Surrogate-model predictions

At the estimated HSE06 level, As on P moving with a neighbouring V_P with charge +3 in zinc-blende GaP shows a migration barrier of 2.37 eV.
According to ML-estimated r²SCAN, interstitial vanadium diffusion in α-quartz GeO2 (charge state +3) has a migration barrier of 1.12 eV.
According to surrogate r2SCAN, the interstitial C atom carrying total charge +2 in In2O3 (Ia-3) (bixbyite) has a migration barrier of 1.58 eV.
According to ML-estimated r2SCAN, mobile interstitial Fe carrying total charge +1 in ZnTe (zinc-blende) has a hopping barrier for long-range diffusion of 0.45 eV.
At the estimated r2SCAN level, Zr on interstitial sites in charge state +2 in tetragonal SrTiO3 shows an energy barrier for diffusion (excluding formation) of 1.86 eV.
At the ML-HSE06 level, Cd migration by the interstitial mechanism in C (Fd-3m) (diamond-cubic, charge +2) shows a migration energy of 3.17 eV.
According to ML-estimated r2SCAN, vacancy-assisted In on Mo sites (with V_Mo) in Mo (bcc) has a rate-limiting migration barrier of 1.66 eV.
According to surrogate r2SCAN, N in interstitial configuration, q = -1 in SiC (F-43m) (3C) has a migration enthalpy of 2.36 eV.
At the ML-estimated HSE06 level, the Ba interstitial in the +2 charge state in InGaAs2 (P-4m2) (ordered zinc-blende) shows an energy barrier for diffusion (excluding formation) of 1.22 eV.
According to estimated r2SCAN, Hf on the Al site paired with a Al vacancy with charge -2 in AlN (wurtzite) has a diffusion barrier of 2.81 eV.
At the ML-r2SCAN level, interstitial Hf diffusion in Y2O3 (Ia-3) (bixbyite, charge +4) shows a migration energy of 2 eV.
According to ML-predicted HSE06, Be atom at an interstitial site, q = +2 in zinc-blende BAs has a rate-limiting migration barrier of 1.04 eV.
At the surrogate r2SCAN level, Ru atom at an interstitial site with charge +2 in Cu2O (Pn-3m) (cuprite) shows a migration barrier of 0.97 eV.
According to estimated HSE06, N_i with charge +3 in MgO (rock-salt) has a kinetic barrier to long-range diffusion of 1.29 eV.
According to ML-estimated r2SCAN, In migration by the vacancy mechanism in HfO2 (Pca21) (polar orthorhombic, on Hf's site, paired with a vacancy of Hf, charge -5) has a kinetic barrier to long-range diffusion of 2.37 eV.
At the estimated r2SCAN level, Cu in interstitial configuration, q = +1 in Sc2O3 (bixbyite) shows a hopping barrier for long-range diffusion of 0.83 eV.
According to surrogate r2SCAN, interstitial Fe atoms in the +3 charge state in germanium has a migration barrier of 0.63 eV.
According to estimated r2SCAN, F_Ni bound to a nearest-neighbour Ni vacancy in orthorhombic NiSi has a kinetic barrier to long-range diffusion of 2.07 eV.
At the ML-estimated r2SCAN level, Ni_int [+1] in AlAs (F-43m) (zinc-blende) shows a rate-limiting migration barrier of 0.32 eV.
At the ML-estimated r2SCAN level, Sn_int with charge +4 in CaF2 (fluorite-type) shows a hopping barrier for long-range diffusion of 2.7 eV.
At the ML-r2SCAN level, vacancy-mediated As_Cu (V_Cu partner) in fcc Cu shows a diffusion barrier of 0.85 eV.
At the surrogate HSE06 level, the +1 state of Nb_i in La2O3 (hexagonal) shows a migration barrier of 1.28 eV.
According to ML-estimated HSE06, Pt on interstitial sites carrying total charge 0 in ZrSiO4 (I41/amd) (zircon-type) has a long-range migration barrier of 0.62 eV.
According to ML-estimated r2SCAN, interstitially diffusing B with charge -1 in β-Ga2O3 has a migration barrier of 1.6 eV.